fwiw the ML-estimated Debye temperature Θ_D of EuTi3Pt3O6 is 342 kelvin

Nominal ML-estimated Debye temperature of BaGe₃Au: 297 K